Machine-learning estimates for real and hypothetical materials:

We ran ML-r2SCAN meta-GGA on orthorhombic Na8TiTe3Mo4O24 [P212121] and found that its conduction-band effective mass is 11.0 m0.